Calculated results with some random noise added

Task: estimate the approximate HSE06 result for the 1NN complex of In substituting for Ga with a single In atom replacing Ga in zinc-blende GaAs.
Answer: stabilization energy of the pair in In_Ga(0) + In_Ga(0) → In_Ga–In_Ga(0) -0.01 eV

Q: What does approximate HSE06 give for the F_O-V_Al complex in α-Al2O3 (remark: v_Al can rearrange into a lower defect)?
A: The binding energy evaluated at mid-gap is 2.09 eV.

Task: estimate the approximate HSE06 result for N on O's site next to Ti on Hf's site in hafnon (HfSiO4).
Answer: binding energy (positive if they attract) (between neutral defects) 0.38 eV

Q: What does approximate HSE06 give for Zn on Si's site next to interstitial Li in silicon?
A: The binding energy with the Fermi level at mid-gap is 1.23 eV.

Task: estimate the approximate HSE06 result for the nearest-neighbour pair of B at a site normally held by Si and a vacant N site in β-Si3N4 (remark: B_Si–v_N(-4) can rearrange into a lower defect; the host may rearrange around B_Si–v_N(-4); B_Si–v_N(-4) may not be converged).
Answer: binding energy (positive if they attract) (B_Si(-1) + v_N(-3) → B_Si–v_N(-4)) -1.56 eV

Q: What does approximate HSE06 give for the Fe_Ga-Mg_Ga pair in monoclinic Ga2O3?
A: The stabilization energy of the pair in Fe_Ga(0) + Mg_Ga(-1) → Fe_Ga–Mg_Ga(-1) is 0.25 eV.

Q: What does approximate HSE06 give for substitutional N on the S site paired with an empty S lattice site at nearest-neighbour distance in 2H-MoS2 (space group P63/mmc)?
A: The binding energy for all-neutral constituents is 1.05 eV.

Task: estimate the approximate HSE06 result for the K_i defect next to a single C atom replacing Si in alpha-quartz SiO2.
Answer: binding energy (positive if they attract) (Fermi level at the valence band's top) -0.1 eV

Q: What does approximate HSE06 give for the first-neighbour pair formed by the B monovacancy and substitutional S on the N site in c-BN?
A: The binding energy with the Fermi level at the valence band's top is 1.94 eV.

Task: estimate the approximate HSE06 result for substitutional Sc on the Al sublattice paired with Zr substituting for Al in wurtzite AlN.
Answer: neutral complex dissociation energy 0.33 eV

Q: What does approximate HSE06 give for the 1NN complex of Ti on the Zr sublattice with a vacant O site in monoclinic ZrO2 (space group P21/c)?
A: The Fermi-level-dependent binding energy at mid-gap is 0.23 eV.

Q: What does approximate HSE06 give for a complex of a single O interstitial and B on the Ge sublattice at nearest-neighbour separation in germanium?
A: The binding energy evaluated at the valence band's top is 1.13 eV.

Task: estimate the approximate HSE06 result for the Sn_Hf-V_O complex in monoclinic HfO2.
Answer: binding energy associated with Sn_Hf(0) + v_O(+2) → Sn_Hf–v_O(+2) 0.85 eV

Q: What does approximate HSE06 give for B in place of one Be atom next to B at a Be site in wurtzite BeO (remark: B_Be–B_Be(-6) has rearranged away from the named sites; some electrons of B_Be–B_Be(-6) may be the host's own; B_Be–B_Be(-6) may not be converged)?
A: The binding energy (positive if they attract) (B_Be(-3) + B_Be(-3) → B_Be–B_Be(-6)) is 0.9 eV.

Q: What does approximate HSE06 give for a Mg_In substitution paired with substitutional tungsten on the indium sublattice in cubic In2O3?
A: The binding energy (Fermi level at mid-gap) is 0.95 eV.

Task: estimate the approximate HSE06 result for the nearest-neighbour pair of the P-on-Se substitution and O on the Se sublattice in 2H-WSe2.
Answer: binding energy of the 0 complex -0.24 eV